Estimates, from a fitted model

For each compound: ML-estimated band gap [eV]; ML-estimated volume modulus [GPa]; ML-estimated average volume per atom [Å³]; ML-estimated room-temperature thermal conductivity [W/(m K)]; ML-estimated static dielectric constant
AlAs₀.₁Sb₀.₉, 1.61 58 28.2 20 11.8
Cr6 La4 S18 Zn3, 1.31 77 19.67 1.2 16.2
O7 Pr2 Ti2, 3.42 170 12.41 1.8 37.5
Ga1 Na1 Se2, 2.93 31 24.2 1.6 11.9
K1 P1 Se4 Sr1, 2.76 21 29.7 1.0 9.3
Mg₀.₁Ga₁.₉O₃ (C2/m, No. 12), 5.01 190 10.45 10 11.0
BaLi2C6SO4, 3.50 37 13.22 2.0 6.9
Cu₀.₂₉₅Ag₀.₂₉₅Ga₀.₅₇₅Sb₀.₄₂Se₂, 1.42 35 25.1 0.68 14.5
Cu2 O5 Sr3, 1.40 110 14.04 2.7 12.7
Ag2ZnGe0.2Si0.8S4, 3.01 67 20.8 0.51 8.4
H1 O8 Sb1 W2, 3.38 58 12.72 1.6 26.4
O12 Sr3 Ta3 Tb1, 4.45 130 13.68 1.2 28.1
CsSmCdSe₂.₈₂S₀.₁₈, 2.44 25 31.6 0.69 11.7
CsHgSbS3, 2.30 19 29.5 0.45 17.0
Bi₂Te₁.₂₈S₁.₇₂ (R3̄m, No. 166), 0.29 42 29.2 1.0 90
Zn₀.₇₅Cu₂.₂₅C₂ (Ia3̄, No. 206), 2.02 90 12.38 4.9 10.8
Ga₁.₈Bi₀.₂O₃, 4.15 170 10.99 3.8 20.7
K₃.₆Rb₂.₄ZnS₄, 3.22 22 30.3 0.9 8.0
Li1 S2 Y1, 3.60 50 20.5 3.3 14.7
Na3VCS5, 1.90 27 20.9 1.3 9.1
Na2 O31 Sm11 Ta3 Zr3, 4.52 140 13.44 1.3 25.0
Bi2SeBr2O11, 3.79 48 15.10 1.0 18.4
Na1 O3 Rb1 Zn2, 3.14 71 14.75 2.1 9.8
Ag1 H8 O20 Re4 Sm1, 2.95 32 12.69 1.2 7.4
Ba2 La6 Mg1 O12, 4.97 110 16.15 1.7 28.5
In2 K1 Na1 S6 Si1 (Cc, No. 9), 3.28 24 25.3 1.1 8.8
As2 Gd8 O15, 4.43 130 14.31 1.8 15.5
Sc2 Te6 Zn1, 0.56 40 28.3 3.8 18.6
Cr5 O17 Tl4, 1.98 37 15.60 2.8 12.5
Ba1 Co1 Gd2 S5, 1.48 67 22.6 1.0 20.2
I41/amd CdSb2S4, 1.77 28 24.5 1.0 34.2
Mg₀.₉Zn₀.₁Ga₂O₄, 5.33 190 10.21 10 9.4